Compound & Method & Remark & Work of separation [J/m²] \\
\hline
tetragonal YSi2(103)/cubic YNiBi(110) & ML-r2SCAN+rVV10 & this method failed a lab check & 1.78 \\